Surrogate-model predictions

Task: estimate the ML-estimated HSE result for Si-site Al complexed with Ni in an interstitial position in 4H-SiC.
Answer: binding energy (positive if they attract) (Al_Si(-1) + Ni_i(+2) → Al_Si–Ni_i(+1)) 1.36 eV

Q: What does ML-predicted HSE give for P on O's site next to S on O's site in alpha-quartz SiO2 [P3221] (remark: shallow levels aren't counted)?
A: The transition level above valence band (0/-1) is 4.18 eV.

Task: estimate the surrogate HSE result for Ga-site Ca complexed with Na in an interstitial position in monoclinic Ga2O3 (remark: shallow levels aren't counted).
Answer: transition level above valence band (+1/0) 0.5 eV

Task: estimate the ML-estimated HSE result for Zr on In's site next to interstitial Ni in bixbyite In2O3 [Ia-3].
Answer: binding energy (positive if they attract) (Zr_In(+1) + Ni_i(0) → Zr_In–Ni_i(+1)) 0.05 eV

Q: What does ML-HSE give for interstitial Cu next to interstitial H in C [Fd-3m]?
A: The binding energy (positive if they attract) (between neutral defects) is 2.52 eV.

Q: What does estimated HSE give for Te-site Cl complexed with Te-site S in ZnTe?
A: The binding energy (positive if they attract) (Cl_Te(-1) + S_Te(0) → Cl_Te–S_Te(-1)) is 0.24 eV.

Task: estimate the ML-HSE result for Cl on Ge's site next to Ru on Ge's site in diamond-cubic Ge [Fd-3m] (remark: shallow levels aren't counted).
Answer: transition level below conduction band (0/-1) 0.03 eV

Task: estimate the estimated HSE result for C on Zn's site next to Si on O's site in wurtzite ZnO [P63mc] (remark: shallow levels aren't counted).
Answer: transition level below conduction band (+2/0) 0.45 eV